Rh12Mn5Ca2 (12-32) surface (space group R-3m, #166) by ML-r2SCAN meta-GGA → surface energy 1.86 J/m²
amorphous SiO2-ZnO-P2O5 (33.9 mol% ZnO and 9.3 mol% P2O5, balance SiO2) by ML-r²SCAN+rVV10 (remark: a learned potential made the glass) → Young's modulus 59 GPa